Estimates, from a fitted model

For each compound: ML-estimated fundamental band gap [electronvolts]; ML-estimated Debye temperature Θ_D [K]; ML-estimated coefficient of linear thermal expansion [10⁻⁶/K]; ML-estimated formation enthalpy [eV/atom]; ML-estimated highest phonon frequency [meV]
Ba4Mn3Ge4Se3O27 | 2.7 371 8.8 -1.96 111
La₀.₈₃Ti₁.₁₇O₂.₂₈N₀.₆₆ | 1.4 507 11.3 -3.10 96.5
Na₂Zn₀.₉₂Cd₀.₀₈GeO₄ | 4.1 384 11.6 -2.00 96.1
HgS₀.₉₂Se₀.₀₈O₄ | 4.0 249 13.6 -1.19 144
FeN₃O₉ | 3.0 281 19.4 -0.50 208
Te0.1Bi1.9S3 | 1.2 188 16.1 -0.30 37.7
CuGa₀.₃₈Cr₀.₆₂O₂ | 2.9 461 7.0 -1.69 91.8
monoclinic La₁₂Al₁.₂Ga₄.₈I₁₇ (C2/c, no. 15) | 1.0 153 22.1 -1.43 29.3
As₃BCsH₅O₁₂ | 5.2 308 21.4 -1.54 278
Ba₀.₃₉Mn₀.₆₁S | 2.2 287 15.1 -1.63 39.9
EuSr₂SbO₆ | 3.2 405 8.3 -2.94 89.6
Ni₀.₈In₀.₂O | 2.7 496 11.3 -1.35 69.1
In0.5Cu1.5O2.05 | 1.4 360 10.1 -1.05 73.5
Zn₀.₉₉Mo₀.₀₁Se | 2.7 274 7.5 -0.84 27.1
Pb₀.₉Sr₀.₁Te₀.₄₅Se₀.₃₅S₀.₂ | 0.51 173 19.4 -0.57 16.1
EuCs₀.₀₅Cu₁.₉₅GeSe₄ | 1.9 216 11.9 -0.86 33.5
BaSr3Li12ZrN8 | 2.3 448 16.5 -0.74 85.3
Ti₂CaO₅ | 3.3 602 10.5 -3.37 106
Na₂Cd₀.₆Ge₂Zn₀.₄S₆ | 2.9 237 14.6 -0.83 55.8
Cr2P2S2O17 | 2.4 320 18.2 -1.70 191
MoCuBa₂O₆ | 2.0 360 11.5 -2.43 98.9
HgAsS | 1.3 153 19.8 -0.16 43.7
Ba5CdGa5.82Al0.18Se15 | 2.6 199 12.0 -1.39 41.2
rhombohedral Nd₃Zn₂P₃O₁₄ (R3̄m, no. 166) | 5.8 450 9.8 -3.08 134
Al₂Sn₀.₉Pb₀.₁Cl₆O | 4.6 177 20.2 -1.85 93.4
Zn₀.₄₂Hg₀.₅₈Se | 0.70 180 5.3 -0.48 27.6
Sr₃Sn₀.₉Bi₂.₁Se₈ | 0.76 196 15.7 -1.14 26.6
La₂SrSi₃O₁₀ | 6.8 458 8.7 -3.52 126
CuSnS₂ | 1.2 255 11.3 -0.46 41.9
ordered Si₀.₄Sn₀.₆O₂ | 4.7 633 4.2 -2.40 120
Pt0.7Cu0.3Br3 | 1.1 126 25.2 -0.39 32.4
Ca₀.₉₅Cd₀.₀₅HI | 4.3 206 27.3 -1.26 110